Estimates from a network trained on simulations

We ran ML-r2SCAN+rVV10 with HSE06 band edges on LiB3O5 (100) [Pna2_1] grown on AlP (110) [F-43m] and found that its valence offset (film less substrate) is -4.19 eV.
We ran ML-HSE06 on TlSbSe2 in P2_1/m and found that its electronic permittivity is 14.2.